Estimated by a model fitted to DFT

## CuAu-I ordered InGaAs2 (P-4m2), N on As's site next to interstitial Cu, an ordered alloy
ML-DFT-HSE06 results
binding energy E_b for p-type limit, E_F = E_v (positive means attraction): 0.12 eV

## wurtzite aluminum nitride, Na substitutional on Al neighboring the H interstitial
surrogate DFT-HSE06 results
binding energy E_b for (Na_{Al}–H_{i}) (q = +1) formed from Na_{Al} (q = 0) + H_{i} (q = +1) (positive means attraction): 1.41 eV

## beta-Ga2O3 (C2/m), Zr on Ga's site next to interstitial Be
estimated DFT-HSE06 results
binding energy E_b for neutral defects (positive means attraction): 0.18 eV

## wurtzite zinc oxide, Zn vacancy defect neighboring the Cl interstitial
ML-predicted DFT-HSE06 results
binding energy E_b for (v_{Zn}–Cl_{i}) (q = -1) formed from v_{Zn} (q = -2) + Cl_{i} (q = +1) (positive means attraction): 2.58 eV

## 3C-gallium phosphide, C substitutional on Ga neighboring an In substitutional on Ga
ML-predicted DFT-HSE06 results
binding energy E_b for neutral defects (positive means attraction): 0.23 eV

## wurtzite gallium nitride, Hf substitutional on Ga neighboring a Mn substitutional on Ga
surrogate DFT-HSE06 results
binding energy E_b for n-type limit, E_F = E_c (positive means attraction): 0.62 eV

## zircon-type hafnium silicate, O vacancy defect neighboring the Cu interstitial
ML-DFT-HSE06 results
binding energy E_b for (v_{O}–Cu_{i}) (q = -1) formed from v_{O} (q = 0) + Cu_{i} (q = -1) (positive means attraction): 2.27 eV

## germanium-I, substitutional Ga atom neighboring a substitutional Zn atom
ML-estimated DFT-HSE06 results
binding energy E_b for (Ga_{Ge}–Zn_{Ge}) (q = -3) formed from Ga_{Ge} (q = -1) + Zn_{Ge} (q = -2) (positive means attraction): -0.88 eV

## zinc blende gallium arsenide (F-43m, No. 216), Se substitutional on As neighboring the Li interstitial
surrogate DFT-HSE06 results
binding energy E_b for E_F = E_v + E_g/2 (positive means attraction): -0.42 eV

## α-alumina (R-3c, No. 167), Sn substitutional on Al neighboring a Sr substitutional on Al
ML-DFT-HSE06 results
binding energy E_b for E_F = E_v + E_g/2 (positive means attraction): 0.62 eV

## monoclinic hafnium oxide, Sc substitutional on Hf neighboring the N interstitial
surrogate DFT-HSE06 results
binding energy E_b for (Sc_{Hf}–N_{i}) (q = -4) formed from Sc_{Hf} (q = -1) + N_{i} (q = -3) (positive means attraction): -0.44 eV

## C (Fd-3m), Ge on C's site next to a vacancy of C
ML-predicted DFT-HSE06 results
binding energy E_b for neutral defects (positive means attraction): 6.32 eV